Approximate values: calculated results with some random noise added.

In the approximate r2SCAN description of V(Ta)-mediated Co(Ta) diffusion in cubic TaC (tantalum carbide) (No. 225, rock-salt) (remark: The search reached its limit of time before it had tried every likely hop, so a lower path is likelier than usual; The lowest form has the vacancy as far from the guest as the definition allows, so they may repel, and be kept together only by the definition), the migration barrier (in all three dimensions) is about 4.31 eV.
For Si on Hf's site next to Si on Hf's site in HfSiO4 (I41/amd), the transition level above valence band (+2/+1) expected from approximate HSE06 is 1.03 eV.
The work of separation that approximate r2SCAN+rVV10 assigns to I4/mmm In(101) on P63/mmc BaNiO3(10-10) (remark: this method failed a lab check: work of separation) is about 1.15 J/m².
The table lists the approximate r2SCAN+rVV10 with HSE06 band edges valence offset (film less substrate) for C2/m Lu2Si2O7(010) on Pnma SnSe(100) as about -3.08 eV.
As for S in a void of the film (site 1, with 4 Ti, 2 Ge and 1 Si as neighbours) at a contact of amorphous Ti0.62(Si,Ge)0.38 on Si0.5Ge0.5, sample 4, the segregation energy from the bulk with approximate r2SCAN (Ansatz, on VASP's structure, k points: 4) comes out at -2.69 eV.
The hole barrier from the first layer into the second for In0.5625Al0.4375As0.5625Sb0.4375/InAs on InAs(110), according to approximate HSE06 with spin–orbit coupling, is about 0.1 eV.
The approximate r2SCAN vacancy formation energy for V(Mo)-mediated Sn(Mo) diffusion in Mo (molybdenum) is about 2.75 eV.
